Estimates, from a fitted model

Columns: ML-estimated fundamental band gap [electronvolts]; ML-estimated Debye temperature θ_D [K]; ML-estimated shear modulus μ [gigapascals]; ML-estimated melting point [K]; ML-estimated room-temperature thermal conductivity [W/mK]
KGd2Li0.98Rb0.02S4 3.5 281 27.8 1800 1.9
beryllium arsenide (Be3As2) 1.3 495 55 1800 16
RbY5Cd4S12 2.7 252 23.3 1600 1.6
LaZnS2F 2.5 320 38.1 1500 1.6
Cu1.81Zn0.19O 2.1 225 16.6 1400 2.5
CsCr5Se8 0.78 247 30.5 1400 1.5
CuBaSe2 1.1 214 21.3 1300 0.9
Ag2IrO3 (space group C2/m, #12) 0.53 224 26.3 1200 3.4
Na2Ge2Sn4O13 4.1 462 60 1700 4.4
Rb2VAgO4 2.9 213 11.7 1000 0.8
Cs2FeGe3Se8 1.8 162 10.3 940 0.68
ZnS0.81Se0.19 3.3 323 32.3 1800 7.2
Na3Y3Re4Pb2O18 0.8 368 56 1500 2.0
CsIn3Se5 2.2 154 11.3 1100 0.73
LiFe2Si6O15 3.6 527 39.8 1400 3.2
V2Re2O9 0.52 470 93 1500 5.8